Machine-learned estimates follow: all values approximate what the named method would give, and none is a calculation or measurement. Some random noise has been added.

In the ML-estimated r2SCAN description of the Mn_i defect at the buried interface of ZrW2 (relaxed from COD 1540828)-covered Si(111) (remark: an idealized interface), the segregation energy per atom (most stable interface position minus a position inside the semiconductor) is -2.49 eV.
ML-estimated r2SCAN puts the interface segregation energy (lowest-energy interface site minus semiconductor bulk site) for substitutional Al at the junction of Mo2B and Ge(111) (remark: an idealized interface) at -1.0 eV.
Method: ML-estimated r2SCAN; property: segregation energy (best interface site versus semiconductor bulk, negative values favour pile-up); structure: the Al interstitial at an interface site in the HfOs (relaxed from COD 1523505)/Si(110) stack (remark: an idealized interface); value: about -2.3 eV.
Note that the ML-estimated r2SCAN segregation energy (dopant energy at the best interface site minus that inside the semiconductor) for S substituting for Si at the interface of V3Ge on Si(001) (remark: an idealized interface) is -2.20 eV.
Within ML-estimated r2SCAN, the segregation energy per atom (most stable interface position minus a position inside the semiconductor) for one Cr atom in an interstitial position at the SiGe(001) face beneath a layer of amorphous Dy0.9Si0.1O1.55 (remark: an idealized interface; a learned potential made the glass) comes to -7.3 eV.
For the amorphous Hf0.7Ga0.3O1.85/SiGe3(001) heterointerface hosting N substituting for Si (remark: an idealized interface; a learned potential made the glass), ML-estimated r2SCAN gives the minimum segregation energy (interface minus semiconductor interior, at the most favourable site) as -1.55 eV.
Turning to a single Bi atom replacing Si placed at the Zr5Ge3 (Mn5Si3 type)-on-Si(110) interface (remark: an idealized interface), the ML-estimated r2SCAN segregation energy per atom (most stable interface position minus a position inside the semiconductor) amounts to -1.5 eV.
The best-site segregation energy (interface minus semiconductor interior) obtained with ML-estimated r2SCAN for a single Ti interstitial at an interface site in the Ti (hcp)/Si(001) stack (remark: an idealized interface) is -1.8 eV.
Checked the ML-estimated r2SCAN segregation energy for one Hf atom in an interstitial position placed at the amorphous Al2Ti2O7-on-Si(001) interface (remark: an idealized interface; a learned potential made the glass) and got about -2.20 eV.
The ML-estimated r2SCAN prediction for the segregation energy (final minus initial energy as the dopant leaves the semiconductor interior for the best interface site) of As at a site normally held by Ge in the interfacial region of amorphous Zr0.8Sc0.2O1.9/Ge(001) (remark: an idealized interface; a learned potential made the glass) is -0.3 eV.
